Estimates, from a fitted model

# ML-estimated elastic constant C13 [GPa]; ML-estimated thermal conductivity [W/(cm K)]; ML-estimated Young's modulus [GPa]
scheelite lithium gadolinium fluoride 57 0.0432 90
GePt₃ 183 0.0150 160
Mg₀.₀₄Cd₀.₉₆ 35.9 0.65 55
TaAlS₄ 19.4 0.0265 57
Co₀.₈Zn₀.₂F₂ 83 0.0313 100
Al₀.₉₁Sc₀.₀₉N 113 0.121 270
CeNi₂Ga₂N 90 0.179 170
SnPAl₅ 43.5 0.077 100
Si₃As₄ 34.9 0.091 80
KAlSe2 14.7 0.0159 26
Eu₃Te₈ 22.5 0.080 51
Mg0.94H2Rh0.06O2 10.2 0.097 90
Te₂RuO₈ 96 0.111 200
Si₃Co₄ 122 0.173 260
Be₃Al₂Mo₀.₁₈Si₅.₈₂O₁₈ 120 0.094 210
zinc metagermanate 102 0.072 180
Fe₀.₉₆Ni₀.₀₄F₂ 88 0.0399 90